Estimates, from a fitted model

Columns: ML-estimated bulk modulus [GPa]; ML-estimated thermal conductivity λ [W/(m K)]
Ge12O5Sc = 61 4.7
Sc2.4Zr0.6Mn2Ga6 = 105 10
B13Si2 = 124 42
CdSe2Tl2 = 26.1 0.51
HV = 163 43
TiCd0.94Si0.06 = 97 20
CMnNbTi = 182 23
CrFe2O6W = 162 3.4
P3Zr4 = 143 11
Cu3Ge5Bi6 = 52 12
P4/mbm YGe2Si2 = 83 22
Ta0.11Mo0.89B2 = 292 53
Nb2Zr = 139 16
GeO4Sr2 (Pnma, no. 62) = 83 2.7
Cd6F10N3SnY = 94 1.3
InO2Rb = 97 4.2
O0.8Se0.2 = 10.4 3.3
CaH2O7P2 (P21/c, no. 14) = 44.9 1.8
BSTi2 = 164 31
Li0.9Na0.1CrSi2O6 = 131 4.8
Sr(FeSi)2 = 80 4.7
C3Co7 = 239 9
O11P6Sr2 = 39.2 2.9
Si0.0612P0.0068Ge0.916Al0.016 = 72 9
Pb7Ru3 = 78 6.7
Bi6Fe3O16 = 108 2.3
GdTe6 = 28.1 11
Br2O6Sr = 31.9 1.6
F4RbRh = 55 1.9
NPt = 228 76
TaC0.9344N0.0596 = 347 46
Mn4Yb3 = 51 2.7